These calculated values have been blurred a little, so none is exact.

Going by approximate r2SCAN+rVV10 with HSE06 band edges, the electron barrier for hexagonal CaIn2P2(10-10) contacted by cubic YPd3(110) (remark: this method failed a lab check: a barrier's change between two metals on one substrate) should be about 0.69 eV.
The value we adopt for the approximate HSE06 binding energy (positive if they attract) (Fermi level at the conduction band's bottom) of Hf on the Al site neighboring Sc on the Al site (Hf_Al–Sc_Al) in AlN is about 0.2 eV.
For the top of the highest hop in which the guest moves for diffusion of the C_Ge-V_Ge complex in Ge (neutral) (remark: The final single points moved r2SCAN's barrier by -0.16 eV, so it depends on the k-points, or on which electronic state a run finds; At the lowest form or the saddle a carrier is only weakly bound, and spreads over much of the supercell), the approximate r2SCAN value is about 2.33 eV.
The approximate HSE06 prediction for the metastable transition level below conduction band (-1/-2) of C on the O site neighboring Hf on the Al site (C_O–Hf_Al) in α-Al2O3 is 0.15 eV.
This section concerns C on N's site next to Zn on Ga's site in wurtzite GaN (P63mc), whose transition level above valence band (+4/-1) in approximate HSE06 is about 0.6 eV.
Within the approximate HSE06 + spin-orbit coupling approximation, the hole barrier from the first layer into the second for the Si0.5Ge0.5–Ge heterointerface, strained to Ge (001) takes the value about -0.04 eV.
